Output of a DFT surrogate for real and hypothetical materials:

| Crystal | Space group | Theory | Result |
|---|---|---|---|
| triclinic B17H16N2O | P1, no. 1 | ML-r²SCAN+rVV10 | hole effective mass mp* 14.2 m0 |
| monoclinic Sr2LaPaN4 | P2/m, no. 10 | ML-r²SCAN+rVV10 | hole effective mass mp* 0.87 m0 |
| La2Ti2V2Ga2O15 | Pnnm | ML-r2SCAN meta-GGA | hole effective mass mp* 5.2 m0 |
| monoclinic Na4CrInNiF13 | P2_1, no. 4 | ML-r²SCAN+U | hole effective mass mp* 21.7 m0 |
| monoclinic InIH2 | C2/m, no. 12 | ML-r²SCAN+rVV10, averaged at 300 K | average hole effective mass 0.78 m0 |
| orthorhombic Mg2AlCrN4 | Pmn2_1, no. 31 | ML-r2SCAN meta-GGA | hole effective mass mp* 3.5 m0 |
| BaMnSe2 | P3m1 | ML-r²SCAN+rVV10 | hole effective mass mp* 1.61 m0 |
| trigonal Cs2PoF6 | P-3m1, no. 164 | ML-r2SCAN meta-GGA | hole effective mass mp* 11.9 m0 |